Estimates, from a fitted model

# ML-estimated direct bandgap [electron volts]; ML-estimated incompressibility [GPa]; ML-estimated elastic modulus [gigapascals]; ML-estimated Debye temperature [K]
Ni₀.₃₂Co₂.₆₈O₄, 1.9, 210, 188, 509
As₂GaK₃, 1.7, 20, 25.0, 195
KCaAsSe₄, 2.0, 21, 25.1, 177
Na2CoS2, 2.1, 35, 43.3, 283
KFeH₄Cl₃O₂, 3.3, 22, 29.8, 275
K2AgBiBr1.21I4.79, 2.2, 18, 19.3, 124
CaTaCuSe3, 0.9, 62, 77, 222
PInMo₂O₈, 2.7, 73, 100, 383
Ba₂CdAg₂(SO)₂, 2.0, 64, 84, 238
Ge₂Bi₃Se₃I₃Br₄, 1.5, 22, 24.9, 133
Sc2Tl2SeO3, 2.3, 76, 86, 249
TeS₂ (tellurium disulfide), 1.9, 16, 30.1, 177
NbAg₃S₄, 2.9, 26, 30.5, 182
Sn₀.₁₅Ge₀.₈₅, 0.45, 71, 99, 321
Eu₃Tl₂Sn₂S₈, 1.9, 34, 43.8, 192
SnS₀.₈₃Se₀.₁₇ (Pnma), 1.2, 36, 49.7, 216
KNbS3, 1.2, 34, 42.6, 245
GaP₀.₉₈Bi₀.₀₂, 2.3, 90, 132, 429
Sb₀.₀₁In₂.₀₇₅O₃ (Fd3̄m), 3.0, 180, 166, 413
Sc₂(SiN₂)₃, 4.0, 190, 313, 827
Mg₂In₂Hg₈Te₁₃, 0.61, 37, 35.8, 139
Ca₂H₃Br, 3.7, 40, 72, 408
MoRe₀.₀₀₁S₁.₉₉₉, 1.9, 54, 96, 304
FeGa₂, 0.78, 120, 160, 401
KInSiSe₄, 3.0, 20, 27.3, 174
Si0.096Ge0.882Tl0.0011Sn0.0209, 0.8, 75, 113, 360
Ga₅AgTe₈ (Fd3̄m), 0.9, 36, 45.6, 190
SnS₀.₉₄Se₀.₀₆, 1.3, 35, 48.2, 222
Rb₃PrBi₂, 0.79, 17, 20.8, 122
Ge₀.₉₈Sr₀.₀₂S, 1.6, 36, 51, 268
Ta₀.₉₃Hf₀.₀₇N₀.₅O₁.₅, 2.1, 250, 275, 426
GeSe₀.₃₄S₀.₆₆, 1.4, 39, 52, 249